Rough figures, taken from calculations and perturbed at random.

Entry for Sn on In's site next to Zn on In's site in bixbyite In2O3 (Ia-3): approximate HSE pair binding energy (positive means attraction) for neutral pair from neutral constituents = 2.35 eV.
Entry for TiSi₂(010) (Fddd) on a cubic LiCl(100) substrate (remark: this method failed a lab check: a barrier's change between two metals on one substrate): approximate r2SCAN+rVV10 with HSE06 band edges E_c − E_F at the interface = about 3.14 eV.
Approximate r2SCAN+rVV10 with HSE06 band edges | a PtS₂/ZrS₂ van der Waals heterostructure | conduction band offset of PtS₂ with respect to ZrS₂ | 0.9 eV
Result for a Σ11(113) grain boundary in Mo with C in hole 2, approximate r2SCAN (VASP, on a learned potential's structure, coarse mesh) level, GB segregation energy E_seg per defect: about -1.95 eV.
